formula  symmetry  system  theory  result
Ge1 O8 Zn6  F-43m  (1 1 0) surface  an ML model of the study of adsorption in HSE06 (starting from r²SCAN's structures)  adsorption energy E_ads of CO calculated with the HSE06 hybrid functional -0.56 eV
Sc5C2N2  P-3m1  (10-10) surface  ML-RPBE  energy of oxygen adsorption with the revised Perdew–Burke–Ernzerhof (RPBE) functional -2.69 eV
Ag4Ge  I4/m  (121) surface  ML-RPBE  energy of hydrogen adsorption with the revised Perdew–Burke–Ernzerhof (RPBE) functional 0.25 eV
Al1 Nb1 Pd1 Pt1  P4mm  (0 0 1) surface  an ML model of the study of adsorption in HSE06 (starting from r²SCAN's structures)  DFT-HSE06 adsorption energy of atomic oxygen -0.76 eV
Ge1 Ni1 Se1  P21/c  (0 1 1) surface  ML-DFT (r2SCAN)  E_ads(H) from r2SCAN -0.03 eV
Nb3InNi3Rh  P-42m  (201) surface  ML-DFT (r2SCAN)  ΔE_H2O* (r2SCAN) -0.90 eV
As1 Ni1 Zr1  Pnma  (0 1 1) surface  ML-RPBE  energy of carbon adsorption with the revised Perdew–Burke–Ernzerhof (RPBE) functional 2.05 eV
B2 Cu4 Y1  P42/mnm  (2 1 1) surface  an ML model of the study of adsorption in HSE06+D4 (starting from r²SCAN's structures)  carbon adsorption energy E_ads at the HSE06-D4 level 2.25 eV
Sr3AlSb3  Pnma  (001) surface  ML-DFT (r2SCAN)  E_ads(H) from r2SCAN 0.77 eV
As1 Pt2 Se2 Sn1  P21  (1 0 0) surface  ML-RPBE  adsorption energy of CO calculated with the RPBE functional -0.51 eV
Ag2 Co1  Immm  (1 1 0) surface  ML-DFT (r2SCAN)  ΔE_HCOO* (r2SCAN) -1.52 eV
K3 Li1 Te3  C2/c  (0 1 0) surface  an ML model of the study of adsorption in HSE06+D4 (starting from r²SCAN+rVV10's structures)  CO adsorption energy (HSE06+D4) -0.30 eV